## CaTi7Fe9Re7Si10 [R3m]
ML-r2SCAN meta-GGA results
formation energy from the elements: -0.5 eV/atom